Estimates for ideal, clean interfaces

## P63/mmc MoTe2(0001) on P-31m SrSb2O6(11-20)
ML-r2SCAN+rVV10 results
ideal work of separation: 0.37 J m⁻²

## body-centered cubic W(110)/Ba2TiO4(10-1) stack
ML-r2SCAN+rVV10 results
remark: this method failed a lab check: work of separation
ideal work of separation: 1.55 J m⁻²